ML estimates for materials that may not exist.

| crystal | symmetry | system | functional | result |
|---|---|---|---|---|
| Eu₃O₄Br | Cmcm, No. 63 | neutral vacancy on the O sublattice, O-rich | ML-r2SCAN meta-GGA | unrelaxed formation energy 4.0 eV |
| Sr2InNbO6 | Fm-3m | neutral O vacancy | ML-r2SCAN meta-GGA | change of the net moment by a vacancy 0.00 μB |